Machine-learning estimates, not calculations

[ML-estimated HSE06 hybrid DFT] bixbyite Sc2O3, Cl-W pair (Cl_O–W_Sc): complex binding energy (isolated defects minus complex) for Cl_O^{+} + W_Sc^{3+} ⇌ (Cl_O–W_Sc)^{4+} = -0.49 eV
[ML-HSE06 hybrid DFT] monoclinic HfO2 (P21/c), Be-C pair (Be_Hf–C_O): complex binding energy (isolated defects minus complex) for Fermi level in the middle of the gap = 4.56 eV